These calculated values have been blurred a little, so none is exact.

Here the ΦBn for M'-type GdTaO4(001) covered by TaN(10-11) (P-62m) (remark: this method failed a lab check: a barrier's change between two metals on one substrate; 4f levels left out) is given by approximate r2SCAN+rVV10 with HSE06 band edges as 1.45 eV.
The approximate r2SCAN+rVV10 with HSE06 band edges number for the valence band discontinuity ΔEv (positive if higher in AlInP2) of cubic SiC2N4(110) covered by tetragonal AlInP2(100) [zincblende (110)] is about 2.43 eV.
For Mn in place of Al or Ga at the interface of Al0.25Ga0.75N on GaN(0001) (2.85×10¹⁴ per cm²), we find the approximate hybrid DFT (HSE06) change in the band discontinuities ΔEv and ΔEc (Al0.25Ga0.75N minus GaN) to be about 0.12 eV.
If you need the migration barrier along [0 0 1] for F migration by the interstitial mechanism in SnO2 (P42/mnm, rutile, charge -1), approximate DFT (r2SCAN) gives 0.25 eV.
Density functional theory with approximate r2SCAN+rVV10 with HSE06 band edges puts the conduction band discontinuity ΔEc (positive if higher in Sb2Te3) for cubic Si(111) covered by rhombohedral Sb2Te3(0001) at about -1.0 eV.
This section concerns a pair made of a substitutional F impurity at the O site and a substitutional Si impurity at the Hf site in orthorhombic hafnium oxide HfO2 (Pca21), whose (−/+) transition level above the valence band in approximate DFT (r2SCAN) is about 3.8 eV.
In approximate r2SCAN+rVV10 with HSE06 band edges, the conduction band discontinuity ΔEc (positive if higher in GaGeTe) associated with a GaGeTe/SnSe2 heterobilayer (remark: unreliable, as it has next to no gap) is 0.9 eV.
Approximate hybrid DFT (HSE06) puts the segregation energy E_seg from the GaAs interior for interfacial Na_i in GaAs/Ge(110) (areal density 1.46 × 10¹⁴ cm⁻²) at -0.18 eV.
The barrier to long-range migration in three dimensions obtained with approximate DFT (r2SCAN) for In migration by the vacancy mechanism in Sc2O3 (Ia-3, bixbyite, on Sc's site, paired with a vacancy of Sc, charge -3) is about 2.30 eV.
